PtCuBi [F-43m, #216], (331) surface | ML-r²SCAN | surface energy 0.72 J/m^2